amorphous gallium-silicon-arsenic-selenium (10 at.% Ga, 8 at.% Si, 37 at.% As and 45 at.% Se); an ML model of a learned potential; mass density: 4.20 g cm⁻³
Al<sub>2</sub>Zr<sub>5</sub> (C222); ML-G0W0 with spin-orbit coupling; estimated E<sub>gap</sub>: 0.59 eV